formula	symmetry	system	functional	result
Ga2CaY	Amm2, No. 38	-	ML-r²SCAN	lateral contraction ratio ν 0.215
GaZn2LiSe4	I-42m, No. 121	evaluated at temperature T = 300 K	ML-r²SCAN	median mean free path of heat carriers 136 nm